Compound & Theory & Remark & ΦBn [eV] \\
\hline
W(110) [Im3̄m] contact to MgGeAs₂(100) [I4̄2d] & ML-r²SCAN+rVV10 with HSE06 band edges & this method failed a lab check & 0.96 \\